Surrogate-model predictions

{"formula": "diamond-cubic C", "sg": "Fd-3m", "case": "Fe_{i} diffusion, +3 charge state", "xc": "estimated HSE06 hybrid DFT", "migration barrier [eV]": 1.95}
{"formula": "HfSiO4", "sg": "I41/amd", "case": "Re on Hf's site next to interstitial C", "xc": "surrogate HSE06 hybrid DFT", "remark": "shallow levels aren't counted", "transition level above valence band (+4/+3) [eV]": 2.07}